{"compound": "CsRb3Sr3CdF12", "space_group": "R3m", "method": "ML-r2SCAN meta-GGA", "intensity of the strongest IR band [km/mol]": 1045}
{"compound": "Tl₆SI₄", "space_group": "P4/mnc, #128", "method": "ML-r2SCAN+rVV10 and r2SCAN", "intensity of the strongest IR band [km/mol]": 582}